{"compound": "CaNbO₆TiTl", "space_group": "P4̄", "method": "ML-r2SCAN meta-GGA", "hole effective mass m_h* [m₀]": 1.15}